tetragonal CuNi15Sn2Ge3 (P4/mmm) by ML-r2SCAN → interband ε2 (1.25 eV) 57